Estimated by a model fitted to DFT

[surrogate r²SCAN+rVV10] P3121 GeO2(10-10) on P-3m1 Ge2Sb2Te5(0001): work of separation = 0.74 J/m²
[surrogate r²SCAN+rVV10] PtCoO2 (01-12) on LaGa2 (10-12): work of separation = 2.33 J/m²
[surrogate r²SCAN+rVV10] Pd (111)/SiC (10−10) (4H structure) (remark: this method failed its lab check): work of separation = 3.56 J/m²
[surrogate r²SCAN+rVV10] I4/mcm Cr5B3(112) on I4/mmm WSi2(001): work of separation = 4.55 J/m²
[surrogate r²SCAN+rVV10] Ni3B (010) on SnSb2Te4 (0001) (remark: this method failed a lab check: work of separation): work of separation = 2.09 J/m²
[surrogate r²SCAN+rVV10] VIr3 (110) on Ca (100): work of separation = 3.01 J/m²
[surrogate r²SCAN+rVV10] cubic GaN (110) on In4Te3 (010): work of separation = 0.64 J/m²
[surrogate r²SCAN+rVV10] Pd (111) on Hf5Te4 (110): work of separation = 2.8 J/m²
[surrogate r²SCAN+rVV10] Al (100) on YPt3 (100): work of separation = 5.47 J/m²
[surrogate r²SCAN+rVV10] Nb3Se4 (11-20) on Lu (0001): work of separation = 2.4 J/m²
[surrogate r²SCAN+rVV10] YGa2 (0001) on Cu (100): work of separation = 2.53 J/m²
[surrogate r²SCAN+rVV10] PrPt2 (100) on SrHg (110): work of separation = 2.02 J/m²